Surrogate-model predictions

[ML-predicted r2SCAN+rVV10] P4/nmm LaOCl(001) on F-43m CuI(110): work of separation per unit area = 0.25 J m-2
[ML-predicted r2SCAN+rVV10] Rh(001) on InTaO4(010) (wolframite structure) (remark: this method failed a lab check: a work of adhesion's change between two substrates): interface separation energy = 1.8 J m-2
[ML-predicted r2SCAN+rVV10] Pm-3m CsAu(110) on I41/amd ScPO4(100): work of separation per unit area = 0.59 J m-2
[ML-predicted r2SCAN+rVV10] orthorhombic ZrPtGe(001) deposited on tetragonal Dy2O2Te(101) (remark: this method failed a lab check: work of separation): work of separation per unit area = 1.71 J m-2
[ML-predicted r2SCAN+rVV10] tetragonal Mn2Au(110) deposited on β-Zr2N2S(0001) (remark: this method failed a lab check: work of separation): work of separation per unit area = 1.79 J m-2
[ML-predicted r2SCAN+rVV10] cubic ScN(100) deposited on rhombohedral BaSiF6(10-10): work of separation per unit area = 0.5 J m-2
[ML-predicted r2SCAN+rVV10] cubic MgTe2(100) deposited on monoclinic TaON(100): work of separation per unit area = 1.11 J m-2
[ML-predicted r2SCAN+rVV10] Pm-3m LaB6(111) on P63/mmc NiSb(10-10): work of separation per unit area = 0.88 J m-2
[ML-predicted r2SCAN+rVV10] hexagonal Nb2AlC(10-10) deposited on monoclinic NbAs2(001): work of separation per unit area = 2.32 J m-2
[ML-predicted r2SCAN+rVV10] B2 TbMg(100) deposited on hexagonal MnAs(10-10): work of separation per unit area = 2.62 J m-2
[ML-predicted r2SCAN+rVV10] P4/mbm Hf3Si2(111) on I41/amd YSi2(001): work of separation per unit area = 3.09 J m-2
[ML-predicted r2SCAN+rVV10] Cmc21 Ge2ON2(110) on P63/mmc BN(0001): work of separation per unit area = 0.44 J m-2
[ML-predicted r2SCAN+rVV10] bcc W(110) deposited on skutterudite CoSb3(110) (remark: this method failed a lab check: work of separation): work of separation per unit area = 3.29 J m-2
[ML-predicted r2SCAN+rVV10] hexagonal PdTe(10-11) deposited on cubic SrF2(111) (remark: this method failed a lab check: work of separation): work of separation per unit area = 0.28 J m-2
[ML-predicted r2SCAN+rVV10] cubic ZnSe(110) deposited on cubic MgAl2O4(100): work of separation per unit area = 1.54 J m-2
[ML-predicted r2SCAN+rVV10] orthorhombic Pd2B(101) deposited on cubic FeNi3(111): work of separation per unit area = 3.69 J m-2
[ML-predicted r2SCAN+rVV10] Fd-3m LiZn(110) on P6222 NbGe2(0001): work of separation per unit area = 2.31 J m-2
[ML-predicted r2SCAN+rVV10] tetragonal W5Si3(101) deposited on hexagonal Nb2GaC(0001): work of separation per unit area = 4.95 J m-2
[ML-predicted r2SCAN+rVV10] I4/mmm Sr2TiO4(001) on I4/mmm SnF4(001): work of separation per unit area = 0.54 J m-2
[ML-predicted r2SCAN+rVV10] Im-3m Li(100) on I4/mcm Ir3Si(110): work of separation per unit area = 3.55 J m-2
[ML-predicted r2SCAN+rVV10] cubic HfN(100) deposited on tetragonal CoGa3(100): work of separation per unit area = 2.23 J m-2
[ML-predicted r2SCAN+rVV10] P63/mmc Ti2InN(0001) on Fd-3m ZrW2(110): work of separation per unit area = 4.45 J m-2
[ML-predicted r2SCAN+rVV10] rhombohedral BiFeO3(11-20) deposited on orthorhombic AlTaO4(010): work of separation per unit area = 1.79 J m-2
[ML-predicted r2SCAN+rVV10] Ga(010) deposited on Ta2Si(101) (remark: this method has passed no lab check, and failed one on pairs that react): interface separation energy = 3.06 J m-2